ML-r2SCAN+rVV10 predicts that a (105)-oriented surface of K2RbU2I3Br6 (space group I-42d, #122) (from the bulk band edges) has a VBM depth below vacuum of 4.30 eV.

ML-HSE06 predicts that CuPdO2F2 (space group Cmcm, #63) has an estimated band gap Eg of 1.85 eV.